Predictions of a model fitted to DFT for possibly hypothetical materials (not first-principles results).

compound  space group  case  method  remark  result
Ca2CuAlO3S  P4/nmm  -  ML-DFT (r2SCAN)  -  effective mass of electrons 0.4 m₀
bismuth manganese molybdenum oxide BiMnMoO$_7$  P2$_1$  (001) facet  ML-DFT (r2SCAN)  -  ionization energy 7.8 eV
Cmcm YGe$_3$(010)/P6$_3$mc AlN(11$\bar{2}$0) interface  -  -  ML-r2SCAN+rVV10  this method failed a lab check  work of separation 2.1 J/m²
P6$_3$/mmc CuAlO$_2$(10$\bar{1}$0)/Fm$\bar{3}$m CeO$_2$(110) junction  -  -  ML-r2SCAN+rVV10 with HSE06 band edges  -  VBM of CuAlO$_2$ relative to CeO$_2$ 1.4 eV
I4/mmm In(110)/Pnma CaTiO$_3$(010) interface  -  -  ML-r2SCAN+rVV10  this method failed a lab check  work of separation 0.7 J/m²
lanthanum samarium tantalum boride LaSmTa$_2$B$_8$  P$\bar{1}$  -  ML-DFT (PBEsol)  -  resistivity ρ at 300 K 19 μΩ cm
crystalline W3IrC4 on amorphous ZrO2  -  -  ML-DFT (r2SCAN)  a learned potential made the glass; this method failed a lab check  WF_eff 4.3 eV
barium tungsten nitride BaW$_4$N$_5$  P4/mmm  -  ML-DFT (PBEsol)  -  resistivity ρ at 300 K 31 μΩ cm
scandium ytterbium oxide Sc$_3$YbO$_6$  Ibca  -  ML-hybrid DFT (HSE06)  -  heat of formation -3.7 eV/atom
strontium gadolinium beryllium oxide Sr$_5$Gd$_8$Be$_4$O$_{21}$  I4/m  -  ML-r2SCAN and HSE06  -  ε$_s$ 20
amorphous As oxide  -  -  ML-DFT (r2SCAN)  a learned potential made the glass  predicted energy gap including band tails 3.2 eV
Li$_3$FeF$_6$ (lithium hexafluoroferrate)  Pna2$_1$  F self-interstitial ($\mathrm{F_{i}}$)  ML-DD-RSH-CAM  further charges may be stable  charge-state transition level (+/0) referenced to the VBM 3.0 eV
magnesium iron indium selenide Mg$_3$FeInSe$_4$  P2/m  -  ML-DFT (r2SCAN)  -  heat of formation -1.0 eV/atom
intermetallic Y$_6$Pd$_7$Au  Immm  neutral Y vacancy ($\mathrm{V_{Y}}$), Y-rich regime  ML-DFT (r2SCAN)  -  defect formation energy 2.7 eV
Ca$_4$AlP$_5$PdN$_6$  P1  Ca vacancy ($\mathrm{V_{Ca}}$), in the growth limit that most favours this defect  ML-r2SCAN with HSE06 band edges  further charges may be stable  midgap formation energy 1.9 eV
Mn2V7Ni30P11  Fm-3m  (331) surface  ML-DFT (r2SCAN)  -  E$_{surf}$ 2.0 J/m²